Rough figures, taken from calculations and perturbed at random.

The predicted top of the highest hop in which the guest moves for vacancy-mediated S diffusion on the O sublattice in rhombohedral LaAlO3 (charge state +2), using approximate r²SCAN, is about 1.5 eV.
Using approximate r²SCAN, we find that the top of the highest hop in which the guest moves for Sn migration by the vacancy mechanism in AlAs (F-43m, zinc-blende, on Al's site, paired with a vacancy of Al, charge -2) is about 1.63 eV.
Q: What is the approximate r²SCAN top of the highest hop in which the guest moves for vacancy-mediated Re diffusion on the Ti sublattice in C54 TiSi2 (remark: In r2SCAN the search met a form with two or more host atoms on other elements' sites, 1.6 eV under the path's top)? A: 5.40 eV.
Approximate HSE | vacancy-mediated Se diffusion on the P sublattice in zinc-blende InP (charge state +2) (remark: The guest and the vacancy have formal charges of one sign, so they may repel, and be kept together only by the definition) | top of the highest hop in which the guest moves | about 1.9 eV
Estimated top of the highest hop in which the guest moves for vacancy-mediated N diffusion on the O sublattice in wurtzite BeO (charge state -1) (remark: At the highest saddle the closed shell isn't the lowest electronic state) (approximate r²SCAN): about 4.7 eV.
The top of the highest hop in which the guest moves obtained with approximate HSE for vacancy-mediated Ga diffusion on the B sublattice in zinc-blende BAs (charge state -3) (remark: The r2SCAN search in 216 sites also met a path whose top is at only about 3.4 eV) is about 1.89 eV.
Approximate r²SCAN puts the top of the highest hop in which the guest moves for vacancy-mediated In diffusion on the Al sublattice in zinc-blende AlAs (charge state -3) at 1.78 eV.
We consider vacancy-mediated Y diffusion on the Al sublattice in corundum Al2O3 (charge state -3), for which the approximate r²SCAN top of the highest hop in which the guest moves is about 2.26 eV.
Modelling vacancy-mediated N diffusion on the O sublattice in polar orthorhombic HfO2 (charge state +1) with approximate HSE, one finds that the top of the highest hop in which the guest moves is 1.19 eV.
Using approximate r²SCAN, we find that the top of the highest hop in which the guest moves for S migration by the vacancy mechanism in GaAs (F-43m, zinc-blende, on As's site, paired with a vacancy of As, charge +2) (remark: The guest and the vacancy have formal charges of one sign, so they may repel, and be kept together only by the definition) is about 2.04 eV.
For vacancy-mediated F diffusion on the O sublattice in tetragonal ZrO2 (charge state +3) (remark: The guest and the vacancy have formal charges of one sign, so they may repel, and be kept together only by the definition), we find the approximate HSE top of the highest hop in which the guest moves to be 0.24 eV.
Approximate r²SCAN | vacancy-mediated O diffusion on the C sublattice in 4H-SiC (charge state 0) | top of the highest hop in which the guest moves | about 2.85 eV
The short answer is that the approximate HSE top of the highest hop in which the guest moves for vacancy-mediated Na diffusion on the Ca sublattice in fluorite-type CaF2 (charge state -3) (remark: The guest and the vacancy have formal charges of one sign, so they may repel, and be kept together only by the definition) is 1.24 eV.
Evaluating the top of the highest hop in which the guest moves for vacancy-mediated Mo diffusion on the Ta sublattice in rock-salt TaC (remark: The lowest form has the vacancy as far from the guest as the definition allows, so they may repel, and be kept together only by the definition) with approximate r²SCAN gives about 3.88 eV.
In the case of vacancy-mediated C diffusion on the O sublattice in monoclinic HfO2 (charge state 0), the top of the highest hop in which the guest moves from approximate r²SCAN is 2.84 eV.
Based on approximate r²SCAN, the top of the highest hop in which the guest moves for vacancy-mediated C diffusion on the O sublattice in tetragonal SrTiO3 (charge state 0) is estimated at 2.7 eV.
